Properties predicted by machine learning for materials that may not exist (not calculations)

We ran ML-r²SCAN+rVV10 on Fr₃Cu₂Te₄H₇OsW (No. 2) (temperature: 300) and found that its r2SCAN-BTE orientationally averaged lattice thermal conductivity at 300 K in the isotopically pure limit is 0.73 W m⁻¹ K⁻¹.

When Cu₂CdGeSe₄(001) covered by Cu₃TaS₄(110) is calculated with ML-r²SCAN+rVV10 (remark: this method failed a lab check), the work of separation per unit area is 0.74 J/m^2.

When Zr₈Ge₃Rh(110) (No. 123) is calculated with ML-r2SCAN, the vacuum work function is 3.68 eV.

We ran ML-r²SCAN+D4 on C₂₂F₁₄ (No. 14) and found that its shear modulus is 6.5 GPa.

When MgB₉N(101̄1) covered by Na₂Se(111) is calculated with ML-r²SCAN+rVV10 (remark: this method failed a lab check), the work of separation per unit area is 0.99 J/m^2.

When LaW₂O₆ (No. 12) is calculated with ML-r²SCAN+U (remark: without LO-TO splitting), the highest phonon wavenumber at q = 0 (without LO–TO splitting) is 753 cm-1.

We ran ML-r2SCAN on a Re₃Ti/amorphous HfSiO₄ gate stack (remark: a learned potential made the glass; this method failed a lab check) and found that its metal gate effective work function is 4.14 eV.

We ran an ML model of a dielectric-dependent hybrid + SOC on the Sr₀.₅Pb₀.₅Zr₀.₇₅Hf₀.₂₅O₃/LaGaO₃ interface, pseudomorphic on LaAlO₃(001) (remark: this method failed a lab check) and found that its ΔE_v (Sr₀.₅Pb₀.₅Zr₀.₇₅Hf₀.₂₅O₃ relative to LaGaO₃) is 1.17 eV.

We ran ML-r²SCAN with HSE06's shift on amorphous Ge₁₄Nb₇₀Sb₁₆ alloy (remark: a learned potential made the glass; this method failed a lab check) and found that its estimated Tauc gap is 2.69 eV.

When SrTiN₂(001) covered by YMg(100) is calculated with ML-r²SCAN+rVV10 (remark: this method failed a lab check), the work of separation per unit area is 1.56 J/m^2.

We ran ML-r2SCAN on Sr₂MgPd₄Ge₃ (No. 115) and found that its shear modulus is 25.2 GPa.

When Li₃Si₃TePO₁₂ (No. 9) is calculated with ML-r2SCAN, the shear modulus is 41.2 GPa.

When C11H11FAs2OS (P-1) is calculated with ML-r²SCAN+rVV10, the hole effective mass is 6.8 mₑ.

When Mn₂Co₄GePd(11̄1) (No. 1) is calculated with ML-r2SCAN, the vacuum work function is 4.52 eV.

When LaAl₃H₁₂ (No. 166) is calculated with ML-HSE06, the estimated band gap is 4.51 eV.

We ran ML-r²SCAN with HSE06's shift on a-Si₀.₇₇Zr₀.₂₃OxNy (N/(N+O) = 0.75) (remark: a learned potential made the glass; this method failed a lab check) and found that its estimated Tauc gap is 3.54 eV.